Machine-learning estimates, not calculations

ML-estimated r2SCAN+rVV10 gives Pnma Ba3GeO(010) on Cmc21 SrBi2Ta2O9(100) a separation work of 1.3 J m-2.
ML-estimated r2SCAN+rVV10 gives Pnma PtGe(011) on Pnma PdGe(011) a separation work of 2.5 J m-2.
ML-estimated r2SCAN+rVV10 predicts that a P4/mmm MnPd(101)/I4mm BST50(110) [perovskite (100)] stack (remark: this method failed a lab check: work of separation) has a separation work of 1.6 J m-2.
ML-estimated r2SCAN+rVV10 gives Pnma TiB(001) on C2/c LuNbO4(110) (remark: this method failed a lab check: work of separation) a separation work of 2.6 J m-2.
ML-estimated r2SCAN+rVV10 predicts that P-3m1 PtTe2(0001) on I41/a BaWO4(101) (remark: this method failed a lab check: work of separation) has a separation work of 0.3 J m-2.
ML-estimated r2SCAN+rVV10 predicts that a P4/mmm iron platinum (001)/Pnma strontium hydride (001) stack (remark: this method failed a lab check: work of separation) has a separation work of 1.6 J m-2.
ML-estimated r2SCAN+rVV10 predicts that a Pm-3m TmIn3(110)/P21/c tricalcium tungstate (010) stack (remark: this method failed a lab check: work of separation) has a separation work of 1.5 J m-2.
ML-estimated r2SCAN+rVV10 predicts that an I4/mmm tungsten disilicide (001)/P63/mcm Sc5Ge3(10-10) stack has a separation work of 3.5 J m-2.